orthorhombic Y(SeO3)Cl(010) slab in Pnma, no. 62, from the bulk band edges by ML-DFT (r2SCAN) => ionization potential 7.85 eV
SrSn3Te4 in R-3m by ML-r²SCAN+rVV10 => energy of formation -0.69 eV per atom
monoclinic Ba2Ca(BO3)2 in C2/m, no. 12, substitutional germanium impurity at the boron site by ML-hybrid DFT (HSE06) (remark: further charges may be stable) => transition level above valence band (0/-1) 3.20 eV
tetragonal MgCdAg2PbI8 in I-42m, no. 121 by ML-r²SCAN+rVV10 => mean electron mass 0.77 electron masses
melt-quenched amorphous Sr/Zr-doped HfO2 (12 cation % Sr and 11 cation % Zr) by ML-r²SCAN+rVV10 (remark: a learned potential made the glass) => formation energy -3.71 eV/atom
Ca2ZrHfO6 in R3 by ML-DFT (r2SCAN) => static permittivity 20.4
monoclinic Zn3In2Cr12S24 in Cm, no. 8 by ML-DFT (r2SCAN) => estimated band gap 0.93 eV
melt-quenched amorphous Sn-Al-Ga-Zr-O (cation ratio Sn:Al:Ga:Zr = 52:26:17:5) by ML-r²SCAN+rVV10 (remark: a learned potential made the glass) => Young's modulus 139 GPa